Learned estimates of DFT results for known or invented materials (not simulated directly).

ML-r2SCAN with HSE06's shift run on Ge42Ga22Se28Te8 glass (remark: a learned potential made the glass; this method failed a lab check) finished: estimated optical band gap (Tauc) = 0.74 eV
ML-r²SCAN run on ScZr7O8 (Fm-3m), neutral Sc vacancy (V(Sc)), Sc-rich finished: defect formation energy = 1.65 eV
ML-HSE06+SOC run on InP0.0625As0.9375/In0.1875Al0.625Ga0.1875As0.1875Sb0.8125 heterojunction, pseudomorphic on InAs0.125P0.875(001) (remark: this method failed a lab check) finished: Ec(In0.1875Al0.625Ga0.1875As0.1875Sb0.8125) - Ec(InAs0.9375P0.0625) = 1.14 eV
ML-r2SCAN+rVV10 run on glassy Al68Cr32 (ρ = 2.172 g/cm³) (remark: a learned potential made the glass) finished: modulus of elasticity in tension = 115 GPa
ML-r²SCAN run on AcGe2(151) surface (Cmmm) finished: work function Φ = 3.36 eV
ML-r2SCAN+rVV10 run on RhSb(10-10) surface (P6_3/mmc) finished: surface energy = 1.21 J m⁻²
ML-r2SCAN+rVV10 run on C17H16N4 (Pc) finished: effective mass (holes) = 7.6 mₑ
ML-r²SCAN run on HfRbN2 (Pnma), neutral N vacancy, N-rich finished: defect formation energy = 0.13 eV
ML-r2SCAN+rVV10 run on amorphous Ge97Sn3 oxide (remark: a learned potential made the glass) finished: volumetric mass density = 3.65 g/cc
ML-r²SCAN run on Be contact on O-terminated diamond (110) finished: interfacial energy = -4.43 J m⁻²
ML-HSE06 run on CsErCdTe3 (Cmcm), Co on Er's site (remark: further charges may be stable; 4f levels left out) finished: E(+/0) - E_VBM = 0.01 eV
ML-r2SCAN+U run on Cs2Li4Mg2O5 (P31m) finished: average electron effective mass = 0.47 mₑ